A fitted model's guesses for known or invented materials (not calculations).

At the ML-HSE06 + SOC level, the InP/In<sub>0.625</sub>Ga<sub>0.375</sub>As heterojunction on Zn<sub>0.6875</sub>Cd<sub>0.3125</sub>Se(001) (remark: this method failed a lab check) shows a valence-band offset (InP minus In<sub>0.625</sub>Ga<sub>0.375</sub>As) of -0.51 eV.
According to ML-HSE06 + SOC, In0.4375Al0.0625Ga0.5As/In0.5Ga0.5As0.8125P0.0625Sb0.125 on InP(001) (remark: this method failed a lab check) has a valence-band offset (In<sub>0.4375</sub>Al<sub>0.0625</sub>Ga<sub>0.5</sub>As minus In<sub>0.5</sub>Ga<sub>0.5</sub>As<sub>0.8125</sub>P<sub>0.0625</sub>Sb<sub>0.125</sub>) of -0.16 eV.
At the ML-HSE06 + SOC level, the GaAs<sub>0.6875</sub>Sb<sub>0.3125</sub>/MgS<sub>0.8125</sub>Se<sub>0.1875</sub> heterojunction on InP(001) (remark: this method failed a lab check) shows a valence-band offset (GaAs<sub>0.6875</sub>Sb<sub>0.3125</sub> minus MgS<sub>0.8125</sub>Se<sub>0.1875</sub>) of 2.40 eV.
At the ML-HSE06 + SOC level, the In<sub>0.0625</sub>Ga<sub>0.9375</sub>As/In<sub>0.25</sub>Al<sub>0.75</sub>P heterojunction on In<sub>0.25</sub>Al<sub>0.75</sub>P(001) (remark: this method failed a lab check) shows a valence-band offset (In<sub>0.0625</sub>Ga<sub>0.9375</sub>As minus In<sub>0.25</sub>Al<sub>0.75</sub>P) of 1.02 eV.
At the ML-HSE06 + SOC level, the In<sub>0.125</sub>Al<sub>0.125</sub>Ga<sub>0.75</sub>Sb/InAs<sub>0.6875</sub>P<sub>0.3125</sub> heterojunction on InP(001) (remark: this method failed a lab check) shows a valence-band offset (In<sub>0.125</sub>Al<sub>0.125</sub>Ga<sub>0.75</sub>Sb minus InAs<sub>0.6875</sub>P<sub>0.3125</sub>) of 0.88 eV.
According to ML-HSE06 + SOC, the Al<sub>0.625</sub>Ga<sub>0.375</sub>P<sub>0.625</sub>Sb<sub>0.375</sub>/Al<sub>0.9375</sub>Ga<sub>0.0625</sub>As heterojunction on In<sub>0.25</sub>Al<sub>0.75</sub>As(001) (remark: this method failed a lab check) has a valence-band offset (Al<sub>0.625</sub>Ga<sub>0.375</sub>P<sub>0.625</sub>Sb<sub>0.375</sub> minus Al<sub>0.9375</sub>Ga<sub>0.0625</sub>As) of 0.47 eV.
According to ML-HSE06 + SOC, InAs0.0625P0.9375/Hg0.125Zn0.875S0.4375Te0.5625 on GaSb(110) (remark: this method failed a lab check) has a valence-band offset (InAs<sub>0.0625</sub>P<sub>0.9375</sub> minus Hg<sub>0.125</sub>Zn<sub>0.875</sub>S<sub>0.4375</sub>Te<sub>0.5625</sub>) of -0.05 eV.
According to ML-HSE06 + SOC, the Si<sub>0.03125</sub>Ge<sub>0.96875</sub>/In<sub>0.3125</sub>Ga<sub>0.6875</sub>As<sub>0.8125</sub>P<sub>0.1875</sub> heterojunction on GaAs(001) (remark: this method failed a lab check) has a valence-band offset (Si<sub>0.03125</sub>Ge<sub>0.96875</sub> minus In<sub>0.3125</sub>Ga<sub>0.6875</sub>As<sub>0.8125</sub>P<sub>0.1875</sub>) of 0.50 eV.
At the ML-HSE06 + SOC level, Ge/Si0.5Ge0.5 on GaP0.6875Sb0.3125(001) (remark: this method failed a lab check) shows a valence-band offset (Ge minus Si<sub>0.5</sub>Ge<sub>0.5</sub>) of 0.37 eV.
At the ML-HSE06 + SOC level, the Si<sub>0.09375</sub>Ge<sub>0.90625</sub>/ZnS<sub>0.6875</sub>Te<sub>0.3125</sub> heterojunction on Ge(001) (remark: this method failed a lab check) shows a valence-band offset (Si<sub>0.09375</sub>Ge<sub>0.90625</sub> minus ZnS<sub>0.6875</sub>Te<sub>0.3125</sub>) of 1.06 eV.
At the ML-HSE06 + SOC level, the In<sub>0.3125</sub>Al<sub>0.6875</sub>As/In<sub>0.375</sub>Al<sub>0.625</sub>As heterojunction on AlSb(001) (remark: this method failed a lab check) shows a valence-band offset (In<sub>0.3125</sub>Al<sub>0.6875</sub>As minus In<sub>0.375</sub>Al<sub>0.625</sub>As) of -0.01 eV.
According to ML-HSE06 + SOC, Si0.1875Ge0.8125/In0.0625Ga0.9375P0.3125Sb0.6875 on Ge(110) (remark: this method failed a lab check) has a valence-band offset (Si<sub>0.1875</sub>Ge<sub>0.8125</sub> minus In<sub>0.0625</sub>Ga<sub>0.9375</sub>P<sub>0.3125</sub>Sb<sub>0.6875</sub>) of -0.32 eV.
According to ML-HSE06 + SOC, the In<sub>0.5</sub>Ga<sub>0.5</sub>As/Zn<sub>0.4375</sub>Cd<sub>0.0625</sub>Mg<sub>0.5</sub>S<sub>0.25</sub>Se<sub>0.5</sub>Te<sub>0.25</sub> heterojunction on InP(110) (remark: this method failed a lab check) has a valence-band offset (In<sub>0.5</sub>Ga<sub>0.5</sub>As minus Zn<sub>0.4375</sub>Cd<sub>0.0625</sub>Mg<sub>0.5</sub>S<sub>0.25</sub>Se<sub>0.5</sub>Te<sub>0.25</sub>) of 0.98 eV.
According to ML-HSE06 + SOC, the In<sub>0.875</sub>Ga<sub>0.125</sub>As/Al<sub>0.625</sub>Ga<sub>0.375</sub>As heterojunction on GaAs(001) (remark: this method failed a lab check) has a valence-band offset (In<sub>0.875</sub>Ga<sub>0.125</sub>As minus Al<sub>0.625</sub>Ga<sub>0.375</sub>As) of 0.64 eV.
At the ML-HSE06 + SOC level, the In<sub>0.125</sub>Ga<sub>0.875</sub>As<sub>0.25</sub>Sb<sub>0.75</sub>/In<sub>0.875</sub>Al<sub>0.125</sub>As<sub>0.375</sub>P<sub>0.625</sub> heterojunction on InP(001) (remark: this method failed a lab check) shows a valence-band offset (In<sub>0.125</sub>Ga<sub>0.875</sub>As<sub>0.25</sub>Sb<sub>0.75</sub> minus In<sub>0.875</sub>Al<sub>0.125</sub>As<sub>0.375</sub>P<sub>0.625</sub>) of 0.99 eV.
According to ML-HSE06 + SOC, GaAs0.9375P0.0625/In0.25Al0.75P on GaP(001) (remark: this method failed a lab check) has a valence-band offset (GaAs<sub>0.9375</sub>P<sub>0.0625</sub> minus In<sub>0.25</sub>Al<sub>0.75</sub>P) of 0.99 eV.
According to ML-HSE06 + SOC, the In<sub>0.5</sub>Al<sub>0.5</sub>As/In<sub>0.75</sub>Al<sub>0.25</sub>As heterojunction on GaSb(001) (remark: this method failed a lab check) has a valence-band offset (In<sub>0.5</sub>Al<sub>0.5</sub>As minus In<sub>0.75</sub>Al<sub>0.25</sub>As) of -0.05 eV.
At the ML-HSE06 + SOC level, the In<sub>0.125</sub>Ga<sub>0.875</sub>As/Zn<sub>0.375</sub>Mg<sub>0.625</sub>S heterojunction on Si<sub>0.5</sub>Ge<sub>0.5</sub>(001) (remark: this method failed a lab check) shows a valence-band offset (In<sub>0.125</sub>Ga<sub>0.875</sub>As minus Zn<sub>0.375</sub>Mg<sub>0.625</sub>S) of 2.23 eV.
According to ML-HSE06 + SOC, the In<sub>0.8125</sub>Al<sub>0.1875</sub>As<sub>0.25</sub>P<sub>0.75</sub>/In<sub>0.625</sub>Al<sub>0.375</sub>As<sub>0.1875</sub>P<sub>0.8125</sub> heterojunction on InP(001) (remark: this method failed a lab check) has a valence-band offset (In<sub>0.8125</sub>Al<sub>0.1875</sub>As<sub>0.25</sub>P<sub>0.75</sub> minus In<sub>0.625</sub>Al<sub>0.375</sub>As<sub>0.1875</sub>P<sub>0.8125</sub>) of 0.04 eV.
At the ML-HSE06 + SOC level, the In<sub>0.8125</sub>Al<sub>0.1875</sub>P/CdS heterojunction on InAs<sub>0.3125</sub>P<sub>0.6875</sub>(001) (remark: this method failed a lab check) shows a valence-band offset (In<sub>0.8125</sub>Al<sub>0.1875</sub>P minus CdS) of 0.85 eV.
At the ML-HSE06 + SOC level, the InP/Zn<sub>0.4375</sub>Cd<sub>0.5625</sub>S heterojunction on ZnSe<sub>0.75</sub>Te<sub>0.25</sub>(110) (remark: this method failed a lab check) shows a valence-band offset (InP minus Zn<sub>0.4375</sub>Cd<sub>0.5625</sub>S) of 1.08 eV.
At the ML-HSE06 + SOC level, the AlAs<sub>0.3125</sub>Sb<sub>0.6875</sub>/In<sub>0.125</sub>Al<sub>0.625</sub>Ga<sub>0.25</sub>As heterojunction on InAs(001) (remark: this method failed a lab check) shows a valence-band offset (AlAs<sub>0.3125</sub>Sb<sub>0.6875</sub> minus In<sub>0.125</sub>Al<sub>0.625</sub>Ga<sub>0.25</sub>As) of 0.12 eV.
At the ML-HSE06 + SOC level, the Si<sub>0.46875</sub>Ge<sub>0.53125</sub>/Ge heterojunction on Si<sub>0.75</sub>Ge<sub>0.25</sub>(001) (remark: this method failed a lab check) shows a valence-band offset (Si<sub>0.46875</sub>Ge<sub>0.53125</sub> minus Ge) of -0.51 eV.
According to ML-HSE06 + SOC, the Cd<sub>0.5625</sub>Mg<sub>0.4375</sub>S/MgS<sub>0.8125</sub>Se<sub>0.1875</sub> heterojunction on Ge(110) (remark: this method failed a lab check) has a valence-band offset (Cd<sub>0.5625</sub>Mg<sub>0.4375</sub>S minus MgS<sub>0.8125</sub>Se<sub>0.1875</sub>) of 0.34 eV.
At the ML-HSE06 + SOC level, the Si<sub>0.8125</sub>Ge<sub>0.0625</sub>Sn<sub>0.125</sub>/Si heterojunction on Ge(110) (remark: this method failed a lab check) shows a valence-band offset (Si<sub>0.8125</sub>Ge<sub>0.0625</sub>Sn<sub>0.125</sub> minus Si) of 0.18 eV.
According to ML-HSE06 + SOC, In0.25Ga0.75As0.1875Sb0.8125/MgTe on MgTe(001) (remark: this method failed a lab check) has a valence-band offset (In<sub>0.25</sub>Ga<sub>0.75</sub>As<sub>0.1875</sub>Sb<sub>0.8125</sub> minus MgTe) of 1.52 eV.
According to ML-HSE06 + SOC, the AlAs<sub>0.9375</sub>P<sub>0.0625</sub>/Al<sub>0.6875</sub>Ga<sub>0.3125</sub>As<sub>0.5</sub>P<sub>0.5</sub> heterojunction on AlAs<sub>0.125</sub>P<sub>0.875</sub>(001) (remark: this method failed a lab check) has a valence-band offset (AlAs<sub>0.9375</sub>P<sub>0.0625</sub> minus Al<sub>0.6875</sub>Ga<sub>0.3125</sub>As<sub>0.5</sub>P<sub>0.5</sub>) of 0.10 eV.
According to ML-HSE06 + SOC, the In<sub>0.125</sub>Al<sub>0.1875</sub>Ga<sub>0.6875</sub>As/In<sub>0.375</sub>Al<sub>0.625</sub>P heterojunction on GaAs(110) (remark: this method failed a lab check) has a valence-band offset (In<sub>0.125</sub>Al<sub>0.1875</sub>Ga<sub>0.6875</sub>As minus In<sub>0.375</sub>Al<sub>0.625</sub>P) of 0.78 eV.
At the ML-HSE06 + SOC level, the GaAs<sub>0.8125</sub>Sb<sub>0.1875</sub>/Hg<sub>0.1875</sub>Mg<sub>0.8125</sub>S<sub>0.75</sub>Se<sub>0.25</sub> heterojunction on Ge(110) (remark: this method failed a lab check) shows a valence-band offset (GaAs<sub>0.8125</sub>Sb<sub>0.1875</sub> minus Hg<sub>0.1875</sub>Mg<sub>0.8125</sub>S<sub>0.75</sub>Se<sub>0.25</sub>) of 2.01 eV.
According to ML-HSE06 + SOC, the InAs/Zn<sub>0.9375</sub>Cd<sub>0.0625</sub>Se heterojunction on In<sub>0.375</sub>Al<sub>0.625</sub>As(001) (remark: this method failed a lab check) has a valence-band offset (InAs minus Zn<sub>0.9375</sub>Cd<sub>0.0625</sub>Se) of 0.98 eV.
According to ML-HSE06 + SOC, AlAs0.4375P0.5625/Hg0.5Zn0.1875Cd0.3125Se on InP(001) (remark: this method failed a lab check) has a valence-band offset (AlAs<sub>0.4375</sub>P<sub>0.5625</sub> minus Hg<sub>0.5</sub>Zn<sub>0.1875</sub>Cd<sub>0.3125</sub>Se) of -0.05 eV.
According to ML-HSE06 + SOC, AlAs0.75Sb0.25/CdS0.5625Se0.4375 on Ge(001) (remark: this method failed a lab check) has a valence-band offset (AlAs<sub>0.75</sub>Sb<sub>0.25</sub> minus CdS<sub>0.5625</sub>Se<sub>0.4375</sub>) of 1.07 eV.